Surrogate-model predictions

* beta-Ga2O3, Cd on Ga's site next to interstitial O: estimated HSE06 (remark: shallow levels aren't counted) thermodynamic charge transition level (+2/+1) from the valence band 0.43 eV